These calculated values have been blurred a little, so none is exact

| Formula | Space group | System | Theory | Remark | Result |
|---|---|---|---|---|---|
| InGaAs2 | - | Ni(i) [+1], ordered zinc-blende, unpaired electrons: 1 | approximate r2SCAN | The search reached its limit of time before it had tried every likely hop, so a lower path is likelier than usual | rate-limiting migration barrier (within the (0 0 1) plane) 0.04 eV |
| diamond cubic Si | Fd-3m | As_Si-Pt_Si complex | approximate HSE06 | - | transition level above valence band (+1/0) 0.39 eV |
| diamond | - | O on the C site | approximate HSE06 | - | CBM-referenced depth of ε(-1/-2) 0.29 eV |
| c-BN | - | nearest-neighbour pair of an empty B lattice site and substitutional S on the N site | approximate HSE06 | - | binding energy associated with S_N(+1) + v_B(0) → S_N–v_B(+1) 2.61 eV |
| m-ZrO2 | - | nearest-neighbor pair of Y at a Zr site and Ta replacing a Zr atom | approximate HSE06 | - | reaction energy gain for Ta_Zr(+1) + Y_Zr(0) → Ta_Zr–Y_Zr(+1) -0.23 eV |
| alpha-quartz GeO2 | P3121 | Hf_Ge-Y_Ge complex | approximate HSE06 | the host may rearrange around Hf_Ge–Y_Ge(+2); Y_Ge can rearrange into a lower defect; the host may rearrange around Y_Ge(+2); a lower state of Y_Ge(+2) may be missing | binding energy evaluated at the host's own trapped hole's level 0.42 eV |
| 2H-AlN | - | interstitial N | approximate HSE06 | - | ε(+1/0) above the valence band maximum 2.09 eV |
| wurtzite GaN | P63mc | Cd substituting for Ga next to a missing Ga atom | approximate HSE06 | Cd_Ga–v_Ga(0) can rearrange into a lower defect; the host may rearrange around Cd_Ga–v_Ga(0); Cd_Ga–v_Ga can rearrange into a lower defect | stabilization energy of the pair in Cd_Ga(-1) + v_Ga(+1) → Cd_Ga–v_Ga(0) 1.26 eV |
| monoclinic HfO2 | P21/c | Zr at a site normally held by Hf directly beside the H_i defect | approximate HSE06 | - | charge-conserving binding energy for Zr_Hf(0) + H_i(-1) → Zr_Hf–H_i(-1) 0.21 eV |
| InP | F-43m | interstitially diffusing S with charge 0, zinc-blende | approximate HSE06 | - | hopping barrier for long-range diffusion (in all three dimensions) 1.03 eV |
| HfZrO4 | Pc | Al_Zr substitution next to a missing oxygen atom, an ordered alloy | approximate HSE06 | - | transition level for +1/0 relative to the VBM 4.34 eV |
| α-Al2O3 | - | Hf_Al-N_O complex | approximate HSE06 | Hf_Al–N_O(+4) may not be converged | binding energy of the complex formed via Hf_Al(+1) + N_O(+3) → Hf_Al–N_O(+4) -1.16 eV |
| zinc-blende GaAs | - | nearest-neighbor pair of zinc on the gallium site and arsenic on the gallium site | approximate HSE06 | - | equilibrium binding energy at mid-gap 0.59 eV |
| diamond-cubic Ge | Fd-3m | S_Ge-Si_Ge complex | approximate HSE06 | - | binding energy (positive if they attract) (S_Ge(+1) + Si_Ge(0) → S_Ge–Si_Ge(+1)) 0.13 eV |
| 2H-WSe2 | P63/mmc | nearest-neighbor pair of a vacant Se site and a P atom occupying a Se site | approximate HSE06 | - | binding energy (positive if they attract) (P_Se(0) + v_Se(0) → P_Se–v_Se(0)) 0.19 eV |
| HfSiO4 | I41/amd | N at a site normally held by O adjacent to the Ti-on-Hf substitution | approximate HSE06 | - | stabilization energy of the pair in N_O(-1) + Ti_Hf(-2) → N_O–Ti_Hf(-3) -0.81 eV |
| 4H-SiC | - | F_C-Ge_Si pair | approximate HSE06 | - | position of the +3/+1 level above the VBM 0.4 eV |
| zinc-blende SiGe | F-43m | V_Si vacancy beside a P atom occupying a Ge site, an ordered alloy | approximate HSE06 | - | transition level for -1/-2 relative to the VBM 0.49 eV |
| β-Ga2O3 | - | first-neighbour pair formed by S occupying one O site and Cl occupying one O site | approximate HSE06 | Cl_O–S_O(+5) may not be converged; S_O(+4) may not be converged; the host may rearrange around S_O(+4) | binding energy (positive if they attract) (Fermi level at the host's own trapped hole's level) -0.83 eV |
| alpha-quartz SiO2 | - | S_O-S_O complex | approximate HSE06 | - | fixed-charge binding energy for S_O(0) + S_O(+1) → S_O–S_O(+1) 0.65 eV |
| InGaZnO4 | P2/m | complex of substitutional tin on the gallium sublattice and a F_i interstitial, an ordered alloy | approximate HSE06 | - | energy of the +1/0 transition above the valence band top 0.47 eV |
| cubic Y2O3 | No. 206 | vanadium hopping between interstitial positions, bixbyite, q=+2, unpaired electrons: 3 | approximate DFT (r2SCAN) | - | 3D migration energy barrier Em 2.16 eV |